crystal	space group	functional	light transmittance τv of a 10 nm layer [%]
TiTa2AuN	P4/mmm	ML-r²SCAN	18.5
Al₄Au₂Pd₂PtRh₆	P4/nmm	ML-r²SCAN	21.8
Sc2Fe3Co3Pd8	P63/mmc	ML-r²SCAN	18.6
Ga₅ScSn₅Zr₄	R3m	ML-r²SCAN	17.1
Al₉DyGe₂Sr₃Tl	Pmmn	ML-r²SCAN	17.2
FeGe₁₄Rh₂₄Ti₂Y₄	P4mm	ML-r²SCAN	20.6
HfNb₂Ru₄V	P2₁	ML-r²SCAN	12.2
LaNSbSr₂	P4/mmm	ML-r²SCAN	71.6
Ga₂Rh₉Sc	P4/mmm	ML-r²SCAN	16.3
CaCuBi2	P4/nmm	ML-r2SCAN+rVV10	54.3
N₆O₂Ti₃Zr₉	C2/m	ML-r²SCAN	25.7
AlGaIr₄YZn	P4/mmm	ML-r²SCAN	24.0
La₂RuZn₃	P4/nbm	ML-r²SCAN	20.6
MgZn₁₂	P1̄	ML-r²SCAN	9.5
AuLa₆Rh₃	P2₁/m	ML-r²SCAN	31.5
Cu₃GeLi	P2₁/m	ML-r²SCAN	32.9